Estimates for ideal, clean interfaces

tungsten disilicide (001) on an iridium monosilicide (101) substrate by ML-r2SCAN+rVV10 => work of separation 3.44 J/m²
Pm-3m HoTl(100) on Fm-3m YB12(100) by ML-r2SCAN+rVV10 => work of separation 3.6 J/m²
AgMg(110) on a zirconium disilicide (001) substrate by ML-r2SCAN+rVV10 (remark: this method has passed no lab check, and failed one on pairs that react) => work of separation 1.85 J/m²
Cmcm NbB(010) on Fddd InOF(011) by ML-r2SCAN+rVV10 (remark: this method failed a lab check: work of separation) => work of separation 2.95 J/m²
IrGe4(0001) on a Ba2BiSbO6(10-11) substrate by ML-r2SCAN+rVV10 (remark: this method failed a lab check: work of separation) => work of separation 1.5 J/m²
cubic tantalum nitride (100) on a Mo3B2(201) substrate by ML-r2SCAN+rVV10 => work of separation 3.36 J/m²
zirconium trialuminide (001) on an YZn(100) substrate by ML-r2SCAN+rVV10 => work of separation 2.72 J/m²
sodium bromide (110) on a RbHoS2(10-14) substrate by ML-r2SCAN+rVV10 => work of separation 0.42 J/m²